# Machine-learning estimates for real and hypothetical materials

| compound | theory | remark | static relative permittivity ε_r |
|---|---|---|---|
| a-BaO-Al2O3-HfO2 (molar ratio 60:17.6:22.4) | ML-r²SCAN | a learned potential made the glass | 13.6 |
| amorphous Cu79Sr21 oxide | ML-r²SCAN | a learned potential made the glass | 12.8 |
| a-Si0.44Al0.43Hf0.13O1.28N0.34 | ML-r²SCAN | a learned potential made the glass | 8.4 |
| a-Ge76Te15Ga9 | ML-r²SCAN | a learned potential made the glass | 23.4 |